Crystal & Space group & System & Theory & Lattice thermal conductivity (c) [W/(m K)] \\
\hline
monoclinic zinc manganese fluoride ZnMnF$_5$ & P2$_1$/c & at T = 300 K & ML-r2SCAN+U & 2.25 \\
orthorhombic rubidium scandium fluoride RbSc$_2$F$_6$ & Pnma & at T = 300 K & ML-r2SCAN+U & 1.43 \\
orthorhombic Ba$_5$Te$_4$Se & Immm & at T = 300 K & ML-r2SCAN+rVV10 & 4.6 \\
trigonal yttrium aluminum chromium sulfide Y$_3$AlCrS$_7$ & P3 & at T = 300 K & ML-r²SCAN & 1.45 \\
rhombohedral cesium thulium oxide CsTmO$_2$ & R$\bar{3}$m & at T = 300 K & ML-r²SCAN & 4.5 \\
rhombohedral vanadium tungsten oxide V$_2$W$_3$O$_{14}$ & R$\bar{3}$m & at T = 300 K & ML-r2SCAN+U & 1.32 \\
monoclinic Mg$_5$SeS$_4$ & C2/m & at T = 300 K & ML-r²SCAN & 5.7 \\
monoclinic erbium silver tungsten oxide ErAgW$_2$O$_8$ & C2/m & at T = 300 K & ML-r²SCAN & 1.66 \\
Mg2Sc2CdSe3S3 & P63mc & at 300 K & ML-r2SCAN+rVV10 & 2.17 \\
GaB3Te2S12 & C2/c & at 300 K & ML-r2SCAN+rVV10 & 1.45 \\
triclinic Hg$_2$CuSiS$_4$ & P1 & at T = 300 K & ML-r²SCAN & 0.61 \\
Ag2TiCl6 & Immm & at 300 K & ML-r²SCAN & 0.50 \\
orthorhombic Bi$_2$HoS$_4$I & Cmm2 & at T = 300 K & ML-r²SCAN & 0.71 \\
monoclinic PrBr$_2$F & C2/c & at T = 300 K & ML-r²SCAN & 2.04 \\
orthorhombic WRhNb$_2$ScO$_{11}$ & Pmn2$_1$ & at T = 300 K & ML-r²SCAN & 5.6 \\
monoclinic sodium lithium zinc telluride NaLiZnTe$_2$ & P2/m & at T = 300 K & ML-r2SCAN+rVV10 & 0.91 \\
orthorhombic Ba$_4$Te$_3$O & Cmmm & at T = 300 K & ML-r2SCAN+rVV10 & 1.48 \\
monoclinic copper cadmium fluoride CuCdF$_4$ & C2/c & at T = 300 K & ML-r²SCAN & 2.77 \\
trigonal CuCd$_3$BPCl$_7$ & P312 & at T = 300 K & ML-r2SCAN+rVV10 & 0.57 \\
monoclinic Co$_2$NiSiO$_4$ & Cm & at T = 300 K & ML-r2SCAN+U & 7.9 \\
triclinic Mn$_3$Mg$_3$Si$_3$P$_{17}$ & P$\bar{1}$ & at T = 300 K & ML-r²SCAN & 6.1 \\
triclinic La$_3$BCrS$_7$ & P1 & at T = 300 K & ML-r²SCAN & 1.40 \\
monoclinic gadolinium yttrium oxide GdY$_{15}$O$_{24}$ & C2 & at T = 300 K & ML-r²SCAN & 11.0 \\
monoclinic scandium(III) sulfide (Sc$_2$S$_3$) & P2$_1$/m & at T = 300 K & ML-r2SCAN+rVV10 & 4.4 \\